Estimates for ideal, clean interfaces

Compound & Theory & Remark & W_sep [J/m^2] \\
\hline
Cu3Au (111)/TaN-terminated ditantalum nitride (11−21) stack & estimated r²SCAN+rVV10 & this method has passed no lab check, and failed one on pairs that react & 3.2 \\
hafnium monosilicide (110)/sodium oxide (110) junction & estimated r²SCAN+rVV10 & this method failed a lab check: work of separation & 2.1 \\